# Estimates from a network trained on simulations for possibly hypothetical materials (not simulated directly)

formula, symmetry, method, result
Ca2Fe2O7, "P1, No. 1", ML-r2SCAN+U shifted to the HSE06 gap, index of refraction n for 589 nm light 3.32
Ca2MnTeO6, "P21/c, No. 14", ML-r2SCAN, energy gain of the FM state over the most stable alternative spin configuration -18 meV per magnetic atom
CaSi(PO4)2, "R-3m, No. 166", ML-r2SCAN shifted to the HSE06 gap, ideal solar conversion efficiency of a 0.5 micron thick PV cell without phonon-assisted absorption 0.0 %
Ba2LaAgO6, "C2/m, No. 12", ML-r2SCAN, elastic stiffness constant C44 30.2 GPa
SeSI4Cl4, Ama2, ML-r2SCAN+SOC, energy separation of the spin-split conduction bands 12.6 meV
Mg2HgZn2O5, "I-4m2, No. 119", ML-r2SCAN+rVV10, mean vibrational frequency 327 cm^-1
Gd3P6Pd4Au2, R3m, ML-r2SCAN, reflectance at 633 nm 43.9 %
MgZr2In6, R-3m, ML-r2SCAN, density of states at the Fermi energy 0.359 per eV per atom